Within ML-HSE06, Ba2GaSbO6 [Fm-3m] is found to have a refractive index n of 2.0. Sc2In(AsO4)3 [Imma] was studied in ML-r²SCAN, where its maximum IR mode intensity equals 2550 km/mol.